{"formula": "BiAlSCl4", "sg": "I-4", "case": "(001) surface", "xc": "ML-r2SCAN+rVV10", "ionization potential (IP) [eV]": 7.54}
{"formula": "amorphous GeSbTeSe (atomic ratio Ge:Sb:Te:Se = 41:22:8:29)", "xc": "ML-HSE06", "remark": "a learned potential made the glass", "predicted electronic band gap ignoring tail states [eV]": 1.40}
{"formula": "monolayer InSe on TaN(110)", "xc": "ML-r2SCAN+rVV10 with HSE06 band edges", "remark": "this method failed a lab check", "Schottky barrier height for electrons [eV]": 0.99}
{"formula": "LaRh6Ge3Sn", "sg": "P-6m2, No. 187", "xc": "ML-r2SCAN", "compression modulus [GPa]": 183}